crystal, symmetry, theory, phonon-limited resistivity at 300 K [μΩ cm]
Ba3Sr6Y3Ti2, C2/m, ML-r2SCAN meta-GGA, 136
Y6Zn6Co2Pt, R3m, ML-r2SCAN meta-GGA, 95
Tl3Bi2B3, Imm2, ML-r2SCAN meta-GGA, 48
HfNi3B2, Cccm, ML-r2SCAN meta-GGA, 28.7
Mn2PdCuN, C2/m, ML-DFT (PBEsol), 48
CaMg2Si2, I4/mmm, ML-r2SCAN meta-GGA, 35.5
La3Ge, Pm-3m, ML-DFT (PBEsol), 106
V12MoAl3, Pmmm, ML-r2SCAN meta-GGA, 139